Task: estimate the ML-r2SCAN+rVV10 result for a-Hf20.9Zr7.5Al5.8O65.7 (remark: a learned potential made the glass).
Answer: density 7.78 g/cc

Q: What does ML-r2SCAN+rVV10 give for a-Sn14.5La14.1In8.5O62.9 (remark: a learned potential made the glass)?
A: The density is 6.47 g/cc.

Q: What does ML-r2SCAN+rVV10 give for amorphous Sb24As4Se72 (remark: a learned potential made the glass)?
A: The density is 4.91 g/cc.

Q: What does ML-r2SCAN+rVV10 give for amorphous Si64Mg18Al10P8 oxide (remark: a learned potential made the glass)?
A: The density is 2.44 g/cc.